ML-r2SCAN+U gives TiH3CeO7S [P4_3] an elastic constant (C33) of 114 GPa.
ML-r²SCAN predicts that HfZn2 [I4_1/amd] has an elastic constant (C33) of 174 GPa.
ML-r²SCAN predicts that BaCa2Sn2 [Cmc2_1] has an elastic constant (C33) of 50 GPa.
ML-r²SCAN predicts that Hf2Pt3Co3 [R32] has an elastic constant (C33) of 300 GPa.
ML-r²SCAN gives La8AgAu2 [C2/m] an elastic constant (C33) of 57 GPa.
ML-r²SCAN gives Mn3Al13 [R3c] an elastic constant (C33) of 194 GPa.
ML-r2SCAN+rVV10 gives ScYS3 [P2_1/m] an elastic constant (C33) of 108 GPa.
ML-r²SCAN predicts that V16Pd4Rh7 [I4mm] has an elastic constant (C33) of 294 GPa.
ML-r²SCAN gives RuTa3S6 [P6_322] an elastic constant (C33) of 213 GPa.
ML-r²SCAN gives ScPt4CuIn2 [P4/mmm] an elastic constant (C33) of 214 GPa.
ML-r2SCAN+rVV10 gives CdInAlTe4 [Cmm2] an elastic constant (C33) of 47 GPa.
ML-r2SCAN+U predicts that ZnNiAs2O7 [P-1] has an elastic constant (C33) of 188 GPa.
ML-r²SCAN predicts that HfRhIrAl [I-4m2] has an elastic constant (C33) of 341 GPa.
ML-r²SCAN predicts that In4Co2PtZn [R-3m] has an elastic constant (C33) of 159 GPa.
ML-r²SCAN gives AcSiGeAu [P2_1] an elastic constant (C33) of 136 GPa.
ML-r²SCAN predicts that CrAs4 [C2/m] has an elastic constant (C33) of 116 GPa.